Machine-learning estimates, not calculations

ML-HSE06 predicts that the Feᵢ–F_Sb center in GaSb-I has an E_bind for E_F at midgap (positive = bound) of 0.68 eV.

ML-r2SCAN gives interstitial Ga (Gaᵢ) diffusion in tetragonal ZrO₂ (1+ charge state) a migration barrier of 1.56 eV.

surrogate HSE06 gives the V_O–W_Sn center in rutile SnO₂ (remark: shallow levels aren't counted) a charge-state transition level (1+/0) referenced to the VBM of 2.74 eV.

ML-estimated HSE06 predicts that the V_O–Be_Hf center in zircon-type HfSiO₄ has an E_bind for neutral pair from neutral constituents (positive = bound) of 7.02 eV.

surrogate r2SCAN predicts that interstitial Mo (Moᵢ) diffusion in zinc-blende BAs (2+ charge state) has a migration barrier of 2.38 eV.

ML-predicted r2SCAN predicts that interstitial Ru (Ruᵢ) diffusion in rhombohedral YOF (1+ charge state) has a migration barrier of 2.25 eV.

ML-HSE06 gives the V_Zr–Sc_Zr center in zircon-type ZrSiO₄ an E_bind for (Sc_Zr–V_Zr)× from Sc_Zr′ + V_Zr• (positive = bound) of 0.38 eV.

estimated HSE06 predicts that the Li_Si–Be_Si center in low quartz (SiO₂) (remark: shallow levels aren't counted) has a charge-state transition level (1+/0) under the CBM of 6.42 eV.

ML-estimated HSE06 predicts that C on Be's site next to interstitial H in wurtzite BeO (space group P63mc) has an E_bind for E_F at the VBM (positive = bound) of -0.98 eV.

surrogate HSE06 predicts that P on O's site next to interstitial Na in rutile GeO2 (space group P42/mnm) has an E_bind for neutral pair from neutral constituents (positive = bound) of 2.16 eV.

ML-predicted HSE06 gives the Sr_Ga–Al_Ga center in hexagonal GaN an E_bind for (Al_Ga–Sr_Ga)× from Al_Ga× + Sr_Ga× (positive = bound) of 0.13 eV.

ML-estimated HSE06 gives interstitial As (Asᵢ) diffusion in zinc-blende GaP (1+ charge state) a migration barrier of 0.69 eV.

ML-estimated HSE06 gives the N_O–Li_Sr center in tetragonal TiSrO₃ an E_bind for E_F at the CBM (positive = bound) of -0.16 eV.

ML-estimated HSE06 predicts that the Niᵢ–V_Si center in diamond cubic Si (remark: shallow levels aren't counted) has a charge-state transition level (1−/2−) referenced to the VBM of 0.97 eV.

ML-HSE06 predicts that I on Te's site next to P on Cd's site in zinc-blende CdTe (space group F-43m) has an E_bind for (I_Te–P_Cd)•• from I_Te• + P_Cd• (positive = bound) of 0.04 eV.

ML-estimated r2SCAN predicts that Ta migration by the vacancy mechanism in SiC (space group P63mc) (4H, on C's site, paired with a vacancy of C, charge +1) has a migration barrier of 5.59 eV.

ML-estimated HSE06 gives interstitial Hf (Hfᵢ) diffusion in bixbyite Y₂O₃ (4+ charge state) a migration barrier of 2.1 eV.

surrogate HSE06 gives the V_Mo–As_Mo center in molybdenite (MoS₂) (space group P6₃/mmc) an E_bind for (As_Mo–V_Mo)× from As_Mo× + V_Mo× (positive = bound) of 1.04 eV.

surrogate HSE06 gives Na on Hf's site next to Nb on Hf's site in monoclinic HfO2 (space group P21/c) an E_bind for E_F at midgap (positive = bound) of 0.99 eV.

estimated HSE06 predicts that the Mnᵢ–C_O center in bixbyite In₂O₃ (remark: shallow levels aren't counted) has a charge-state transition level (4+/3+) referenced to the VBM of 1.69 eV.

ML-HSE06 gives the Crᵢ–C_Al center in 2H-AlN an E_bind for (C_Al–Crᵢ)• from C_Al• + Crᵢ× (positive = bound) of 2.5 eV.

ML-estimated HSE06 gives P on N's site next to interstitial Fe in β-Si3N4 (space group P63/m) an E_bind for (P_N–Feᵢ)′′ from P_N× + Feᵢ′′ (positive = bound) of 1.08 eV.

surrogate HSE06 predicts that a substitutional manganese impurity at the boron site paired with a substitutional copper impurity at the boron site in h-BN (space group P63/mmc) has an E_bind for (Cu_B–Mn_B)′′′ from Cu_B′′ + Mn_B′ (positive = bound) of -1.06 eV.

ML-HSE06 predicts that Si on Ga's site next to Ta on In's site in InGaZnO4 (space group P2/m) (an ordered alloy) has an E_bind for E_F at midgap (positive = bound) of -0.41 eV.

ML-predicted r2SCAN predicts that interstitial Sn (Snᵢ) diffusion in cuprite Cu₂O (neutral charge state) has a migration barrier of 0.47 eV.

ML-HSE06 gives the In_Ga–C_Ga center in beta-Ga₂O₃ (space group C2/m) (remark: shallow levels aren't counted) a charge-state transition level (2+/1+) referenced to the VBM of 0.43 eV.

ML-HSE06 gives the Lu_La–Hf_La center in hexagonal La₂O₃ (space group P-3m1) an E_bind for (Hf_La–Lu_La)′ from Hf_La′ + Lu_La× (positive = bound) of 0.22 eV.

surrogate HSE06 predicts that the W_Hf–Ca_Hf center in ZrHfO₄ (space group Pc) (an ordered alloy) (remark: shallow levels aren't counted) has a charge-state transition level (1−/2−) referenced to the VBM of 3.85 eV.

ML-predicted HSE06 gives the Niᵢ–Sr_Zn center in zinc-blende ZnSe (space group F-43m) (remark: shallow levels aren't counted) a charge-state transition level (2+/1+) referenced to the VBM of 0.47 eV.

ML-HSE06 gives the V_Ce–Sc_Ce center in ceria (CeO₂) (space group Fm-3m) (remark: shallow levels aren't counted) a charge-state transition level (3−/5−) referenced to the VBM of 1.85 eV.

estimated r2SCAN gives interstitial vanadium diffusion in ordered zinc-blende SiGe (3+ charge state) a migration barrier of 1.44 eV.

ML-estimated r2SCAN gives V_Ge-mediated P_Ge diffusion in diamond-cubic Ge (1- charge state) a migration barrier of 1.55 eV.